# Output of a DFT surrogate for materials that may not exist (not first-principles results)

| Crystal | Method | Remark | Hole barrier from the first layer into the second [eV] |
|---|---|---|---|
| In$_{0.625}$Ga$_{0.375}$As$_{0.25}$P$_{0.75}$/Ga$_{0.375}$In$_{0.625}$P heterojunction, (001) orientation, at the in-plane lattice constant of InP | ML-HSE06 + spin-orbit coupling | this method failed a lab check | 0.1 |
| Ga$_{0.125}$Al$_{0.875}$N/In$_{0.25}$Al$_{0.625}$Ga$_{0.125}$N heterojunction, (10$\bar{1}$0) orientation, at the in-plane lattice constant of GaN | ML-HSE06 + spin-orbit coupling | this method failed a lab check | -0.3 |